Estimates, from a fitted model

For each compound: ML-estimated highest zone-centre phonon frequency [cm^-1]; ML-estimated energy of formation [eV per atom]; ML-estimated room-temperature thermal conductivity [W/(m K)]; ML-estimated bulk modulus [gigapascals]
CsCuF3: 518 -2.37 1.3 30.2
BiTe0.96S0.04Br: 176 -0.44 0.64 22.5
Ge0.948Nd0.0032Al0.0608O2H0.018: 1054 -2.00 8 85
Mg0.2Zn0.8Te6O13: 791 -1.21 1.4 47.8
rhombohedral ZnBiP2Se6 (No. 148): 466 -0.31 1.1 33.8
Sr0.06Ca0.94O: 403 -3.28 11 111
Bi0.89Sr0.11FeO3: 664 -1.59 2.9 117
Fe2N0.65C0.0675Si0.2025: 737 -0.17 5.0 194
LiAlH2CO5: 3304 -2.07 2.3 44.4
trigonal HgBi4S7 (No. 164): 296 -0.31 0.73 42.9
Mg0.31Co0.69O: 501 -1.85 9 167
Cu0.8K0.2Cl: 233 -1.03 0.42 27.5
Zn3Ge2Se6: 287 -0.61 2.7 42.9
ErAlZn4: 297 -0.39 32 84
La2GaCoO6: 696 -2.83 3.6 175
MgSnAs2: 300 -0.37 5.6 54
monoclinic HBr3O8 (No. 14): 1609 -0.09 1.8 17.0
K2Y2Ti3O10: 847 -3.32 2.3 128
NiS1.45O0.55: 639 -0.61 4.8 82
CsGaH4: 1811 -0.25 1.8 9.2
trigonal Cs2.92Rb0.08Sb2I9 (No. 164): 166 -0.97 0.29 12.0
RbVOF4: 1039 -2.87 1.0 17.0
tetragonal KRbPrNbO5 (No. 129): 803 -2.92 1.2 67
Pr2Co2Br: 239 -0.75 3.5 54
HfTl4GaAgSe6: 248 -0.66 0.26 30.6
erbium niobate: 816 -3.46 2.9 180
SmEu3S6: 310 -2.23 1.4 75
Pnma KOTiN: 906 -1.99 4.7 80
SnNCl: 664 -0.50 8 40.2
Y2MnNiS6: 362 -1.52 1.5 69
Sr8Cu3Mo3Se2O24: 878 -2.32 1.5 95
OsPbO3: 587 -1.14 4.9 188